Approximate values from a learned model for possibly hypothetical materials (not calculations)

crystal & space group & theory & result \\
\hline
Au2 Li2 O6 Rb1 Sc1 & No. 164 & ML-r2SCAN+rVV10 & valence-band hole effective mass 2.05 m₀ \\
fluorite-type radium fluoride & - & ML-r²SCAN & valence-band hole effective mass 5.2 m₀ \\
Han blue (BaCuSi4O10) & No. 14 & ML-r²SCAN & valence-band hole effective mass 24.1 m₀ \\
Ba3 Mo1 O9 Y2 & No. 71 & ML-r²SCAN & valence-band hole effective mass 2.02 m₀ \\
Mn1 Na1 O8 S2 & No. 12 & ML-r²SCAN & valence-band hole effective mass 6.4 m₀ \\
Cl4 Cs1 Tl1 Zn1 & No. 11 & ML-r2SCAN+U+rVV10 & valence-band hole effective mass 1.86 m₀ \\
Eu1 I12 Sr2 Zn3 & No. 2 & an ML model of a calculation of effective masses (r2SCAN on HSE06's structure, without spin-orbit coupling) & average hole effective mass 40 m₀ \\
K2PuF6 & P4/mmm & ML-r²SCAN & valence-band hole effective mass 25.8 m₀ \\
As2 Ga2 K2 O7 & No. 164 & ML-r²SCAN & valence-band hole effective mass 7.3 m₀ \\
F2 Pb2 S1 & No. 137 & ML-r²SCAN & valence-band hole effective mass 0.90 m₀ \\
CuC10N2H8Cl4 & No. 2 & ML-r2SCAN+rVV10 & valence-band hole effective mass 13.9 m₀ \\
Cs2MnMo3O12 & R-3m & ML-r2SCAN+U & valence-band hole effective mass 2.90 m₀ \\
F2 Hf1 O6 P2 & No. 15 & ML-r2SCAN+rVV10 & valence-band hole effective mass 3.8 m₀ \\
Si5As6O25 & R3 & ML-r²SCAN & valence-band hole effective mass 11.2 m₀ \\
Ba4 Cu3 O7 & No. 131 & ML-r2SCAN+U+rVV10 & valence-band hole effective mass 0.95 m₀ \\
Ba1 F7 Mg1 Zr1 & No. 14 & ML-r2SCAN+U & valence-band hole effective mass 27.3 m₀ \\
CaSn(AsO4)2 & C2 & ML-r²SCAN & valence-band hole effective mass 3.4 m₀ \\
Cr3 Fe3 Li4 O16 Sb2 & No. 8 & ML-r2SCAN+U & valence-band hole effective mass 6.5 m₀ \\
Ba6 Pb6 Se20 Zr3 & No. 2 & ML-r2SCAN+rVV10 & valence-band hole effective mass 1.46 m₀ \\
Li2ThI6 & P-31m & ML-r2SCAN+rVV10 & valence-band hole effective mass 1.39 m₀ \\
K2CaCeO4 & P2/m & ML-r2SCAN+rVV10 & valence-band hole effective mass 2.79 m₀ \\
B1 Ca5 F13 & No. 14 & ML-r2SCAN+rVV10 & valence-band hole effective mass 20.8 m₀ \\
C20H10F2Sn2O2 & P-1 & ML-r2SCAN+rVV10 & valence-band hole effective mass 5.3 m₀ \\
K12Al5Bi6Sb & Pc & ML-r2SCAN+rVV10 & valence-band hole effective mass 2.88 m₀ \\